Output of a DFT surrogate for real and hypothetical materials (not calculations).

Compound, Symmetry, Case, Method, Remark, Result
"non-crystalline Zr–Ta–Ti–O (13.7 at.% Zr, 12.8 at.% Ta, 4.7 at.% Ti and 68.8 at.% O)", -, -, ML-r2SCAN with HSE06's shift, a learned potential made the glass; this method failed a lab check, estimated Tauc gap 4.49 eV
rhombohedral Bi14Se13S8, No. 148, at 300 K, ML-r2SCAN+rVV10, -, isotopically pure lattice thermal conductivity 1.03 W/(m K)